These notes report only estimates from a machine-learned model of what the named methods would give, not calculations or measurements. Some random noise has been added.

We report the ML-predicted HSE06 association energy (energy released on pairing, with all species neutral) for a defect pair in bixbyite Sc2O3 with one Br atom in place of a host O atom next to a single Cu interstitial as -0.2 eV.
Q: What is the ML-predicted HSE06 pairing energy (isolated neutral defects minus neutral pair, positive if bound) for Y at a site normally held by B immediately neighbouring one Pt atom in an interstitial position in BAs? A: 2.5 eV.
In the case of Ga at a site normally held by Ge at the boundary between Ge(111) and a film of NiGe (MnP type) (remark: an idealized interface), the minimum segregation energy (interface minus semiconductor interior, at the most favourable site) from ML-predicted r2SCAN is -0.3 eV.
For the neutral binding energy (referenced to the two isolated neutral defects, positive if pairing is favoured) for a complex of H at an interstitial site and a vacancy left by a missing Ca atom at nearest-neighbour separation in fluorite CaF2, the ML-predicted HSE06 value is 7.4 eV.
In ML-predicted HSE06, the attachment energy (one extra neutral interstitial joining a neutral cluster, positive if bound) associated with the complex formed when interstitial N joins the Te2V cluster in germanium is 2.2 eV.
In ML-predicted r2SCAN, the segregation energy per atom (most stable interface position minus a position inside the semiconductor) associated with Sc at an interstitial site in the interfacial region of Pd2Ga/Si(110) (remark: an idealized interface) is -2.20 eV.
Next is Ta substituting for Zn and a single C interstitial side by side in wurtzite ZnO, where ML-predicted HSE06 puts the pair dissociation energy (energy needed to split the neutral pair into isolated neutral defects) at 2.1 eV.
With exchange and correlation described by ML-predicted HSE06, the pair binding energy for the Mn_i defect and interstitial Cr side by side in MoS2 (P63/mmc) (remark: all defects neutral) is about 2.0 eV.
With exchange and correlation described by ML-predicted HSE06, the complex binding energy (sum of the two neutral formation energies minus that of the neutral pair) for a vacant Y site and the Cd-on-Y substitution side by side in bixbyite Y2O3 is -1.3 eV.
The ML-predicted HSE06 result for the neutral-pair binding energy of the Al_i defect directly beside one O atom in place of a host As atom in zinc-blende BAs is 4.10 eV.
For a layer of Ru(0001) on a substrate of Hf-ended HfB2(0001) (aluminium diboride structure) with 0.78 ML of N sandwiched between them (remark: not checked against measurements), the relaxed film-substrate work of separation at the ML-predicted r2SCAN level of theory is about 1.9 J/m².
Evaluating the pair binding energy (neutral charge states, negative if unbound) for C at a site normally held by Te and substitutional C on the Te site in adjacent positions in the ZnTe (F-43m) lattice with ML-predicted HSE06 gives -0.35 eV.
In this work, the defect-defect binding energy for the first-neighbour pair formed by the Li_i defect and the Se-on-As substitution in zinc-blende AlAs (remark: all defects neutral) at the ML-predicted HSE06 level is 0.4 eV.
At the ML-predicted HSE06 level, the neutral-pair binding energy for Te at a site normally held by Si in the first coordination shell of the As-on-Si substitution in silicon is 0.52 eV.
The ML-predicted r2SCAN prediction for the minimum segregation energy (interface minus semiconductor interior, at the most favourable site) of an interstitial O atom at the interface of Ge(001) with an overlayer of Ti (remark: an idealized interface) is -2.46 eV.
The relaxed work of separation that ML-predicted r2SCAN+rVV10 assigns to Pt(111)/Pt-ended delafossite-type PtCoO2(0001) with 3/4 ML of H between film and substrate (remark: this method has passed no lab check, and failed one on pairs that react) is about 2.6 J/m2.
For H at an interstitial site adjacent to Mo occupying one Ga site in zinc-blende GaSb (remark: all defects neutral), we find the ML-predicted HSE06 defect-pair binding energy to be about 1.8 eV.
